# Neural-network predictions for known or invented materials (not first-principles results)

| formula | theory | remark | mean coordination |
|---|---|---|---|
| amorphous Mg55Co26Zr19 | ML-r2SCAN | a learned potential made the glass | 12 |
| a-GeSbB (atomic ratio Ge:Sb:B = 20:37:43) | ML-r2SCAN+rVV10 | a learned potential made the glass | 5 |
| a-NSe (atomic ratio N:Se = 41:59, 2.488 g/cc) | ML-r2SCAN+rVV10 | a learned potential made the glass; the potential biases the coordination | 3 |
| amorphous B53C23N24 at 1.877 g/cm³ | ML-r2SCAN+rVV10 | a learned potential made the glass; the potential biases the coordination | 3 |
| amorphous B98H2 at 2.362 g/cm³ | ML-r2SCAN+rVV10 | a learned potential made the glass; the potential biases the coordination | 6 |
| a-GeSiAs (atomic ratio Ge:Si:As = 18:42:40) | ML-r2SCAN+rVV10 | a learned potential made the glass | 4 |
| amorphous Ga78H12Ni10 at 2.959 g/cm³ | ML-r2SCAN+rVV10 | a learned potential made the glass; the potential biases the coordination | 5 |
| amorphous ZrCuYFe alloy (atomic ratio Zr:Cu:Y:Fe = 55:27:10:8) | ML-r2SCAN | a learned potential made the glass | 12 |
| a-YGeTe (atomic ratio Y:Ge:Te = 7:22:71) | ML-r2SCAN+rVV10 | a learned potential made the glass | 3 |
| a-YGeSe (atomic ratio Y:Ge:Se = 37:37:26) | ML-r2SCAN+rVV10 | a learned potential made the glass | 6 |
| amorphous C36Ti29Si11H24 at 2.807 g/cm³ | ML-r2SCAN+rVV10 | a learned potential made the glass; the potential biases the coordination | 5 |
| amorphous Fe85Co11Ta4 | ML-r2SCAN | a learned potential made the glass | 13 |
| a-PTe (atomic ratio P:Te = 23:77) | ML-r2SCAN+rVV10 | a learned potential made the glass | 2 |
| a-SiN:H (41 at.% Si, 32 at.% N and 27 at.% H, 2.261 g/cc) | ML-r2SCAN+rVV10 | a learned potential made the glass; the potential biases the coordination | 3 |
| a-CoFeGeN (atomic ratio Co:Fe:Ge:N = 65:21:8:6) | ML-r2SCAN | a learned potential made the glass | 12 |
| a-MgTeS (atomic ratio Mg:Te:S = 13:24:63) | ML-r2SCAN+rVV10 | a learned potential made the glass | 3 |
| amorphous La53Ag13Si18Te16 | ML-r2SCAN+rVV10 | a learned potential made the glass | 9 |
| a-AsSbTeSe (atomic ratio As:Sb:Te:Se = 11:8:32:49) | ML-r2SCAN+rVV10 | a learned potential made the glass | 2 |
| amorphous FeHfLa alloy (atomic ratio Fe:Hf:La = 49:30:21) | ML-r2SCAN | a learned potential made the glass | 12 |
| a-GeTeSe (atomic ratio Ge:Te:Se = 32:32:36) | ML-r2SCAN+rVV10 | a learned potential made the glass | 3 |
| a-B₁₀Ni₇₁P₁₉ | ML-r2SCAN | a learned potential made the glass | 11 |
| amorphous W5S88Te7 | ML-r2SCAN+rVV10 | a learned potential made the glass | 2 |
| amorphous CoSiP alloy (atomic ratio Co:Si:P = 72:5:23) | ML-r2SCAN | a learned potential made the glass | 12 |
| a-AlBiSe (atomic ratio Al:Bi:Se = 55:17:28) | ML-r2SCAN+rVV10 | a learned potential made the glass | 5 |
| a-GaTeS (atomic ratio Ga:Te:S = 14:32:54) | ML-r2SCAN+rVV10 | a learned potential made the glass | 3 |
| amorphous Ge20Sn12As68 | ML-r2SCAN+rVV10 | a learned potential made the glass | 3 |
| amorphous TaCoZr alloy (atomic ratio Ta:Co:Zr = 68:23:9) | ML-r2SCAN | a learned potential made the glass | 13 |
| a-GeSiS (atomic ratio Ge:Si:S = 10:37:53) | ML-r2SCAN+rVV10 | a learned potential made the glass | 3 |
| a-AsSeS (atomic ratio As:Se:S = 12:37:51) | ML-r2SCAN+rVV10 | a learned potential made the glass | 2 |
| amorphous Fe55P20Ga25 | ML-r2SCAN | a learned potential made the glass | 11 |
| a-GeSbTe (atomic ratio Ge:Sb:Te = 37:31:32) | ML-r2SCAN+rVV10 | a learned potential made the glass | 3 |
| amorphous Co41B30Fe13Sc16 | ML-r2SCAN | a learned potential made the glass | 12 |